Values estimated by a neural network

formula, symmetry, case, functional, remark, result
hafnium pyroarsenate, "P21/c, #14", -, ML-r2SCAN, -, G 28 GPa
Ca2YIn2, Pnma, -, ML-r2SCAN, -, estimated band gap 0.0 eV
Sc6Ag2Al, "Immm, #71", -, ML-r2SCAN, -, estimated band gap 0.0 eV
TiMoGaC, "P63mc, #186", "neutral titanium-site vacancy, in the titanium-rich limit", ML-r2SCAN, -, formation enthalpy 4.2 eV
Ra2EuSbO6, "Fm-3m, #225", chlorine replacing oxygen, ML-r²SCAN with HSE06 band edges, further charges may be stable, (+1/0) thermodynamic transition level above the valence band edge 2.8 eV
"amorphous silicon aluminum germanium oxynitride (Al/(Si+Al+Ge) = 0.21, Ge/(Si+Al+Ge) = 0.08, N/(N+O) = 0.32)", -, -, ML-r²SCAN+rVV10, a learned potential made the glass, E_form -2.2 eV atom⁻¹
"InP/MgSe0.9375Te0.0625 heterojunction, (110) orientation, at the in-plane lattice constant of GaAs", -, -, ML-HSE06 + SOC, this method failed a lab check, barrier height for electrons going from the first layer to the second layer 0.5 eV
cubic InAs(100) deposited on hexagonal YGa2(11-20), -, -, ML-r²SCAN+rVV10, this method failed a lab check, work of interfacial separation 1.8 J m-2
FrLaF4, "P4/mmm, #123", -, ML-r2SCAN, -, effective mass of electrons 1.0 mₑ
Hf4SeS3, P-6m2, -, ML-r2SCAN, -, B0 154 GPa
Li6Ag4Mg5Si5S20, "Pc, #7", "magnesium-site vacancy, Δμ at the growth limit of lowest defect ΔHf", ML-r²SCAN with HSE06 band edges, further charges may be stable, midgap formation energy 0.3 eV
amorphous Ti0.6Zr0.4S2 deposited on GaAs, -, -, ML-r²SCAN with hybrid band edges, a learned potential made the glass; this method failed a lab check, conduction band discontinuity (insulator relative to the semiconductor) 0.7 eV
AgTm(SO4)2, R3, -, ML-r2SCAN, -, valence-band hole effective mass 11 mₑ
Sr3FeN3, "P21/c, #14", tellurium replacing nitrogen, ML-r²SCAN with HSE06 band edges, further charges may be stable, (+1/0) thermodynamic transition level above the valence band edge 1.3 eV
Bi2ZrO5, P-1, -, ML-r2SCAN, -, static dielectric constant κ 43
InV6Rh, I4/mmm, -, ML-r2SCAN, -, E_f -0.1 eV atom⁻¹
AlPt3Si2, "C2/m, #12", -, ML-r2SCAN, -, Drude plasma frequency 3.7 eV
calcium hexafluoroarsenate, "I-42d, #122", -, ML-r2SCAN, -, valence-band hole effective mass 23 mₑ
ThZrAg, "Ima2, #46", -, ML-r2SCAN, -, estimated band gap 0.0 eV
Sr4PtO6, "R-3c, #167", -, ML-r2SCAN, without LO-TO splitting, maximum zone-center phonon frequency (no LO-TO splitting) 561 1/cm
NbAlPd3O10, "I4/mmm, #139", -, ML-r2SCAN, -, B0 231 GPa
FrRbAg2B4F16, "P-1, #2", -, ML-HSE06, -, estimated band gap 5.7 eV
rhombohedral B6O(0001) covered by cubic VH2(110), -, -, ML-r²SCAN+rVV10 with HSE06 band edges, this method failed a lab check, electron Schottky barrier 0.3 eV
"Hg0.375Zn0.625S/Al0.625Ga0.375As0.125Sb0.875 heterojunction, (001) orientation, at the in-plane lattice constant of In0.125Al0.875As", -, -, ML-HSE06 + SOC, this method failed a lab check, barrier height for electrons going from the first layer to the second layer 0.7 eV